Calculated results with some random noise added

approximate DFT-HSE06 run on HfZrO4 (space group Pc), Al on Hf's site next to La on Hf's site, an ordered alloy (remark: the host may rearrange around Al_Hf–La_Hf(0)) finished: binding energy of the complex (neutral pair from neutral constituents, positive = bound) = 1.81 eV
approximate DFT-HSE06 run on 4H-silicon carbide, scandium-fluorine pair (Sc_Si–F_i) finished: binding energy of the complex (neutral pair from neutral constituents, positive = bound) = 2.81 eV
approximate DFT-HSE06 run on α-quartz SiO2 (space group P3221), P on Si's site next to a vacancy of Si (remark: P_Si–v_Si(+1) may not be converged) finished: binding energy of the complex ((P_Si-V_Si)⁺¹ formed from P_Si⁺¹ + V_Si⁰, positive = bound) = 0.82 eV
approximate DFT-HSE06 run on monoclinic zirconium dioxide, germanium-vacancy pair (Ge_Zr–V_Zr) (remark: the host may rearrange around Ge_Zr–v_Zr(0); the host may rearrange around v_Zr(0); v_Zr can rearrange into a lower defect) finished: binding energy of the complex ((Ge_Zr-V_Zr)⁰ formed from Ge_Zr⁰ + V_Zr⁰, positive = bound) = 0.77 eV
approximate DFT-HSE06 run on gallium nitride, manganese-vacancy pair (Mn_Ga–V_N) finished: binding energy of the complex ((Mn_Ga-V_N)⁻¹ formed from Mn_Ga⁻¹ + V_N⁰, positive = bound) = 1.35 eV
approximate DFT-HSE06 run on theta-aluminum oxide, gallium-nitrogen pair (Ga_Al–N_O) finished: binding energy of the complex ((Ga_Al-N_O)⁰ formed from Ga_Al⁰ + N_O⁰, positive = bound) = 0.28 eV
approximate DFT-HSE06 run on monoclinic hafnia (space group No. 14), lutetium-niobium pair (Lu_Hf–Nb_Hf) finished: binding energy of the complex ((Lu_Hf-Nb_Hf)⁻¹ formed from Lu_Hf⁻¹ + Nb_Hf⁰, positive = bound) = 0.22 eV
approximate DFT-HSE06 run on bixbyite indium(III) oxide, aluminum-zinc pair (Al_In–Zn_In) finished: binding energy of the complex (EF = Ev + Eg/2, positive = bound) = -0.29 eV
approximate DFT-HSE06 run on β-gallium(III) oxide (space group No. 12), fluorine-vacancy pair (F_O–V_Ga) (remark: v_Ga can rearrange into a lower defect) finished: binding energy of the complex ((F_O-V_Ga)⁰ formed from F_O⁺¹ + V_Ga⁻¹, positive = bound) = 0.82 eV
approximate DFT-HSE06 run on silicon, gold-gallium pair (Au_Si–Ga_Si) finished: binding energy of the complex ((Au_Si-Ga_Si)⁻² formed from Au_Si⁻¹ + Ga_Si⁻¹, positive = bound) = -0.25 eV
approximate DFT-HSE06 run on CuAu-type GaInAs2, sulfur-sulfur pair (S_As–S_As), modeled as an ordered alloy finished: binding energy of the complex (p-type limit, EF = Ev, positive = bound) = 0 eV
approximate DFT-HSE06 run on wurtzite ZnO (space group P63mc), N on O's site next to N on O's site finished: binding energy of the complex (neutral pair from neutral constituents, positive = bound) = 0.16 eV